# Approximate values from a learned model for known or invented materials

According to ML-r2SCAN+rVV10 with HSE06 band edges, AlInN$_2$(100) [wurtzite (11-20)] grown on RbO(011) has a valence offset (film less substrate) of -0.8 eV.
According to ML-r2SCAN+rVV10 with HSE06 band edges, Mg$_2$Si(111) grown on CaH$_2$(011) has a valence offset (film less substrate) of 2.7 eV.
According to ML-r2SCAN+rVV10 with HSE06 band edges, CdCl$_2$(0001) grown on Ba$_3$GeO(010) has a valence offset (film less substrate) of -4.6 eV.
According to ML-r2SCAN+rVV10 with HSE06 band edges, BeO(11-20) grown on BaAgSb(0001) has a valence offset (film less substrate) of -7.0 eV.
According to ML-r2SCAN+rVV10 with HSE06 band edges, GeSe(100) grown on RbHoS$_2$(0001) (remark: 4f levels left out) has a valence offset (film less substrate) of -0.9 eV.
At the ML-r2SCAN+rVV10 with HSE06 band edges level, FeP$_2$(010) grown on CaZrO$_3$(001) shows a valence offset (film less substrate) of 2.9 eV.
According to ML-r2SCAN+rVV10 with HSE06 band edges, SrO$_2$(001) grown on WSe$_2$(0001) has a valence offset (film less substrate) of -1.0 eV.
At the ML-r2SCAN+rVV10 with HSE06 band edges level, KI(100) grown on CuInSe$_2$(110) shows a valence offset (film less substrate) of -1.5 eV.
According to ML-r2SCAN+rVV10 with HSE06 band edges, Cc Cu2SnS3(010) on Fd-3m La2Hf2O7(110) has a valence offset (film less substrate) of 2.3 eV.
According to ML-r2SCAN+rVV10 with HSE06 band edges, XeF$_4$(11-1) grown on SrAgP(0001) has a valence offset (film less substrate) of -3.0 eV.
According to ML-r2SCAN+rVV10 with HSE06 band edges, Ag$_2$SiO$_3$(011) grown on Mg$_3$NF$_3$(100) has a valence offset (film less substrate) of 0.2 eV.
At the ML-r2SCAN+rVV10 with HSE06 band edges level, BaTe$_3$(101) grown on LaSeF(10-12), lattice match 2 shows a valence offset (film less substrate) of 0.6 eV.
At the ML-r2SCAN+rVV10 with HSE06 band edges level, Si$_2$CN$_4$(100) grown on rhombohedral Al$_2$O$_3$(0001) shows a valence offset (film less substrate) of 1.0 eV.
At the ML-r2SCAN+rVV10 with HSE06 band edges level, ZnGeP$_2$(110) grown on hexagonal CdSe(10-10) shows a valence offset (film less substrate) of 0.6 eV.
According to ML-r2SCAN+rVV10 with HSE06 band edges, AlF$_3$(01-12) grown on Si(100) has a valence offset (film less substrate) of -7.2 eV.
According to ML-r2SCAN+rVV10 with HSE06 band edges, RbDyO$_2$(10-14) grown on CuGaS$_2$(110), lattice match 2 (remark: 4f levels left out) has a valence offset (film less substrate) of -0.9 eV.